Learned estimates of DFT results for possibly hypothetical materials.

In₀.₄₃₇₅Al₀.₁₈₇₅Ga₀.₃₇₅As/In₀.₁₈₇₅Al₀.₀₆₂₅Ga₀.₇₅P interface (substrate: CdTe(001))
functional: ML-HSE06+SOC
remark: this method failed a lab check
VBO (In₀.₄₃₇₅Al₀.₁₈₇₅Ga₀.₃₇₅As relative to In₀.₁₈₇₅Al₀.₀₆₂₅Ga₀.₇₅P): 0.03 eV

Al₀.₄₃₇₅Ga₀.₅₆₂₅Sb/In₀.₁₈₇₅Al₀.₈₁₂₅As₀.₂₅Sb₀.₇₅ interface (substrate: GaSb(001))
functional: ML-HSE06+SOC
remark: this method failed a lab check
VBO (Al₀.₄₃₇₅Ga₀.₅₆₂₅Sb relative to In₀.₁₈₇₅Al₀.₈₁₂₅As₀.₂₅Sb₀.₇₅): 0.29 eV

Zn₀.₃₁₂₅Cd₀.₆₈₇₅Se/Zn₀.₈₁₂₅Mg₀.₁₈₇₅S₀.₂₅Te₀.₇₅ interface (substrate: GaAs(001))
functional: ML-HSE06+SOC
remark: this method failed a lab check
VBO (Zn₀.₃₁₂₅Cd₀.₆₈₇₅Se relative to Zn₀.₈₁₂₅Mg₀.₁₈₇₅S₀.₂₅Te₀.₇₅): -0.69 eV

In0.0625Al0.4375Ga0.5As/GaAs on MgS0.75Te0.25(001)
functional: ML-HSE06+SOC
remark: this method failed a lab check
VBO (In₀.₀₆₂₅Al₀.₄₃₇₅Ga₀.₅As relative to GaAs): -0.27 eV